Estimated by a model fitted to DFT

| crystal | system | theory | remark | thermodynamic charge transition level (+1/0) from the valence band [eV] |
|---|---|---|---|---|
| 4H-SiC | Ti at a C site paired with a N_i interstitial | ML-estimated HSE06 | shallow levels aren't counted | 1.45 |